README: all listed values are machine-learned estimates of what the stated method would give and should not be cited as calculations or measurements. Some random noise has been added.

Based on ML-predicted r²SCAN, the minimum segregation energy (interface minus semiconductor interior, at the most favourable site) for one nitrogen atom in place of a host Si atom placed at the a-In0.9P0.1O1.6-on-Si(100) interface (remark: an idealized interface; a learned potential made the glass) is estimated at about -1.59 eV.
Estimated best-site segregation energy for the Bi_Ge substitutional defect at an interface site in the Sc (hcp)/Ge(110) stack (remark: an idealized interface) (ML-predicted r²SCAN): -0.98 eV.
We report the ML-predicted r²SCAN segregation energy (negative when the best interface site is more stable than a site inside the semiconductor) for phosphorus substituting for Si at the junction of a-Si0.6Ca0.4O1.16N0.29 and SiGe(100) (remark: an idealized interface; a learned potential made the glass) as -0.64 eV.
For reference, the ML-predicted r²SCAN segregation energy for ruthenium at an interstitial site sitting between the TiGa3 film and the Si(100) surface (remark: an idealized interface) is -2.7 eV.
For the best-site segregation energy of the a-Al2Hf2O7/Si(100) heterointerface hosting one germanium atom in place of a host Si atom (remark: an idealized interface; a learned potential made the glass), ML-predicted r²SCAN yields about 0.0 eV.
Property: dopant segregation energy; system: the Hf_i defect at the interface of Si(111) with an overlayer of TiOs (remark: an idealized interface); ML-predicted r²SCAN value: -3.16 eV.
Property: bulk-to-interface transfer energy (dopant energy at the best interface site minus that in the semiconductor); system: the aluminum-on-Si substitution at the interface that SiGe(110) forms with Pt (remark: an idealized interface); ML-predicted r²SCAN value: -1.11 eV.
The minimum segregation energy (interface minus semiconductor interior, at the most favourable site) that ML-predicted r²SCAN assigns to an interstitial nitrogen atom where TaSi2 (CrSi2 type) meets Ge(111) (remark: an idealized interface) is -3.0 eV.
If you need the segregation energy (negative when the best interface site is more stable than a site inside the semiconductor) for a single chromium interstitial where NbNi3 meets Ge(111) (remark: an idealized interface), ML-predicted r²SCAN gives -2.7 eV.
We consider a single boron interstitial at the Si(110) face beneath a layer of Nb (remark: an idealized interface), for which the ML-predicted r²SCAN segregation energy (dopant energy at the best interface site minus that inside the semiconductor) is about -3.4 eV.
When the manganese interstitial where HfSi2 meets SiGe(100) (remark: an idealized interface) is treated with ML-predicted r²SCAN, the energy of segregation (dopant at the optimal interface site minus dopant in the semiconductor) is -2.6 eV.
In this work, the interfacial dopant segregation energy for the N_Ge substitutional defect at the interface of Ge(100) with an overlayer of a-La2O3 (remark: an idealized interface; a learned potential made the glass) at the ML-predicted r²SCAN level is -1.7 eV.
With exchange and correlation described by ML-predicted r²SCAN, the best-site segregation energy for the Be (hcp)/Si(110) interface with one carbon atom in place of a host Si atom (remark: an idealized interface) is -0.81 eV.
For the ZrSi/Si(110) interface with selenium at a site normally held by Si (remark: an idealized interface), the segregation energy (energy change on moving the dopant from inside the semiconductor to its most stable interface site) at the ML-predicted r²SCAN level of theory is -2.6 eV.
For the oxygen interstitial at the boundary between Ge(100) and a film of Pt (fcc) (remark: an idealized interface), the segregation energy (final minus initial energy as the dopant leaves the semiconductor interior for the best interface site) at the ML-predicted r²SCAN level of theory is -0.48 eV.
According to ML-predicted r²SCAN, the best-site segregation energy (interface minus semiconductor interior) for the a-Y2Zr2O7/Si3Ge(001) interface with substitutional tin on the Si site (remark: an idealized interface; a learned potential made the glass) equals -0.1 eV.
